cubic Nd7SiNi6As8 (space group Fm-3m) | ML-DFT-r2SCAN | universal anisotropic index: 0.107
trigonal AuCu7Co22Ta (space group P312) | ML-DFT-r2SCAN | universal anisotropic index: 1.44